Crystal & Symmetry & Case & Theory & Remark & Result \\
\hline
Bi3O3Co & P-31m & - & ML-DFT-r2SCAN & - & rigidity modulus 20.2 GPa \\
V$_2$SiTc$_3$ & I4/mmm, No. 139 & - & ML-r2SCAN+rVV10 & - & rigidity modulus 130 GPa \\
film of crystalline Mo$_3$AlN$_4$ on amorphous HfO$_2$ & - & - & ML-DFT-r2SCAN & a learned potential made the glass; this method failed a lab check & metal gate effective work function 3.79 eV \\
Cs$_2$NiSe$_{16}$ & P42$_1$2, No. 90 & neutral Cs-site vacancy ($\mathrm{V_{Cs}}$), Cs-rich limit & ML-r2SCAN+rVV10 & - & ΔE$_f$ 3.90 eV \\
PbZrO$_3$(001) (Pbam) on top of InSe(0001) (P6$_3$/mmc) & - & - & ML-r2SCAN+rVV10 & this method failed a lab check & separation work 0.36 J m-2 \\
SrAgP & P6$_3$/mmc, No. 194 & - & ML-r2SCAN and r2SCAN+rVV10 & - & ε(0) 21.0 \\
Ga3Be on amorphous Al2O3 & - & - & ML-DFT-r2SCAN & a learned potential made the glass; this method failed a lab check & metal gate effective work function 3.90 eV \\
a-Si$_{34.7}$B$_{3.9}$O$_{33.8}$N$_{27.6}$ & - & - & ML-r2SCAN+rVV10 & a learned potential made the glass & Young's modulus (Y) 140 GPa \\